Machine-learning estimates, not calculations

- monoclinic hafnium dioxide (space group P2_1/c, #14), Cr_{i}-N_{i}: ML-HSE (remark: shallow levels aren't counted) (-/2-) defect level above the top of the valence band 3.8 eV
- 4H-silicon carbide, defect pair of a Hf substitutional on Si and vanadium at an interstitial site: estimated HSE (remark: shallow levels aren't counted) (2+/+) defect level above the top of the valence band 1.39 eV